Estimated by a model fitted to DFT

1. Fm-3m Al(111) on Fm-3m NaCl(100): ML-predicted r2SCAN+rVV10 (remark: this method failed a lab check: work of separation) separation work 0.25 J/m²
2. cubic PbS (100) grown on cubic Li₂S (111): ML-predicted r2SCAN+rVV10 separation work 0.33 J/m²
3. cubic YZn (110) grown on rhombohedral Ga₂O₃ (0001): ML-predicted r2SCAN+rVV10 (remark: this method failed a lab check: work of separation) separation work 2.69 J/m²
4. Fd-3m HfMo2(100) on Fm-3m PbF2(111): ML-predicted r2SCAN+rVV10 (remark: this method failed a lab check: work of separation) separation work 1.96 J/m²
5. cubic HfPdSn (100) grown on wurtzite-derived Mg₂PN₃ (100): ML-predicted r2SCAN+rVV10 separation work 1.12 J/m²
6. hexagonal Hf (101̄0) grown on hexagonal CuS (0001): ML-predicted r2SCAN+rVV10 separation work 4.04 J/m²
7. Pm-3m NbIr3(110) on Fd-3m MgAl2O4(110): ML-predicted r2SCAN+rVV10 (remark: this method failed a lab check: work of separation) separation work 2.13 J/m²
8. orthorhombic HfSi (110) grown on anti-ThCr2Si2-type Gd₂BiO₂ (001): ML-predicted r2SCAN+rVV10 separation work 2.21 J/m²